Calculated results with some random noise added

| Compound | System | Functional | Remark | Binding energy (positive if they attract) (between neutral defects) [eV] |
|---|---|---|---|---|
| monoclinic HfO2 | Ca–S defect pair (CaHf–SO) | approximate HSE06 | the host may rearrange around Ca_Hf(0) | 3.84 |